Estimates from a network trained on simulations for known or invented materials (not simulated directly).

Formula, Space group, Functional, Estimated electronic band gap [eV]
Ti2RhSc, Fm-3m, ML-r2SCAN, 0.0
Ni2Pd7Te, C2/m, ML-r2SCAN, 0.0
Na2Mg3O4, P1, ML-r2SCAN, 3.2
GaS3, P1, ML-r²SCAN+rVV10, 1.8
Ce3Cu3Sn9Rh2, I41/acd, ML-r2SCAN, 0.0
Hf2Bi4Pd3O12, Cmce, ML-r2SCAN, 0.1
ScTi6Sn4, R-3m, ML-r2SCAN, 0.0
PdFeF5, P-1, ML-r2SCAN, 1.1
FeGa2Sn, P-1, ML-r2SCAN, 0.0
K5Fe8S10, I4/m, ML-r2SCAN, 0.2
Sc2Mg3Ti2GeO12, I41/acd, ML-r2SCAN, 3.8
Sc2TiPd3, Immm, ML-revTPSS, 0.0
CaCeNbPt, Amm2, ML-r2SCAN, 0.0
La3O4F, P4/mmm, ML-r2SCAN, 3.5
Cu6GaIn, P-31m, ML-r2SCAN, 0.0
Ba4GeSe2, I-42d, ML-r2SCAN, 0.8